1. cubic ZnSe(110) on top of monoclinic SrBi$_2$O$_4$(100): ML-r2SCAN+rVV10 with HSE06 band edges conduction offset (film less substrate) -0.37 eV
2. Au$_2$Ca$_2$Sr (space group P4/mbm): ML-r2SCAN formation energy with spin-orbit coupling -0.69 eV/atom
3. PdSb$_4$ (space group P2$_1$/c): ML-r2SCAN+rVV10 resistivity times mean free path along best axis 18.7 ×10⁻¹⁶ Ω m²
4. InV$_8$Hf$_3$ (space group R3m): ML-r2SCAN spin polarisation at Fermi level -11 %